Machine-learning estimates, not calculations

{"formula": "Cmcm HfGe2(010) on P4/nmm CaHBr(001)", "xc": "ML-predicted r²SCAN+rVV10", "remark": "this method failed a lab check: work of separation", "interfacial work of separation [J/m²]": 0.55}
{"formula": "CuAlS₂(110) (I4̄2d)/TiO₂(101) (I4₁/amd) stack", "xc": "ML-predicted r²SCAN+rVV10", "interfacial work of separation [J/m²]": 1.27}
{"formula": "ScGe(001) (Cmcm)/Ta₆S(101̄) (C2/c) stack", "xc": "ML-predicted r²SCAN+rVV10", "interfacial work of separation [J/m²]": 2.71}
{"formula": "Ir₃Si(110) (I4/mcm)/Pt₂Si(101) (I4/mmm) stack", "xc": "ML-predicted r²SCAN+rVV10", "interfacial work of separation [J/m²]": 3.74}
{"formula": "Ir(100) (Fm3̄m)/Ba₃GeO(010) (Pnma) stack", "xc": "ML-predicted r²SCAN+rVV10", "remark": "this method failed a lab check: work of separation", "interfacial work of separation [J/m²]": 1.93}
{"formula": "In(101) on MgTiO3(0001) (ilmenite structure)", "xc": "ML-predicted r²SCAN+rVV10", "remark": "this method failed a lab check: a work of adhesion's change between two substrates", "interfacial work of separation [J/m²]": 0.58}
{"formula": "Fm-3m Ag(100) on R-3m B13C2(01-15)", "xc": "ML-predicted r²SCAN+rVV10", "interfacial work of separation [J/m²]": 2.17}
{"formula": "P63/mmc Zr(0001) on R-3m RbLaO2(10-14)", "xc": "ML-predicted r²SCAN+rVV10", "remark": "this method failed a lab check: work of separation", "interfacial work of separation [J/m²]": 1.19}
{"formula": "Pm-3m Pd3Sn(100) on Fm-3m Fe3Si(100)", "xc": "ML-predicted r²SCAN+rVV10", "interfacial work of separation [J/m²]": 4.78}
{"formula": "Si(100) (Fd3̄m)/NbBO₄(110) (I4₁/amd) stack", "xc": "ML-predicted r²SCAN+rVV10", "interfacial work of separation [J/m²]": 1.31}
{"formula": "ZnS(110) (F4̄3m)/MgCl₂(0001) (P3̄m1) stack", "xc": "ML-predicted r²SCAN+rVV10", "interfacial work of separation [J/m²]": 0.16}
{"formula": "In(110) (I4/mmm)/AlNbO₄(201̄) (C2/m) stack", "xc": "ML-predicted r²SCAN+rVV10", "remark": "this method failed a lab check: work of separation", "interfacial work of separation [J/m²]": 0.33}
{"formula": "PtSn₂(110) (Fm3̄m)/TaNi₃(001) (Pmmn) stack", "xc": "ML-predicted r²SCAN+rVV10", "interfacial work of separation [J/m²]": 2.74}
{"formula": "Ir(111) (Fm3̄m)/NdOCl(001) (P4/nmm) stack", "xc": "ML-predicted r²SCAN+rVV10", "remark": "this method failed a lab check: work of separation", "interfacial work of separation [J/m²]": 0.51}
{"formula": "PdGa(100) (P2₁3)/HfH₂(112) (I4/mmm) stack", "xc": "ML-predicted r²SCAN+rVV10", "interfacial work of separation [J/m²]": 2.72}
{"formula": "Pm-3m LaSn3(111) on I4/mmm Ba2HfS4(001)", "xc": "ML-predicted r²SCAN+rVV10", "remark": "this method failed a lab check: work of separation", "interfacial work of separation [J/m²]": 0.6}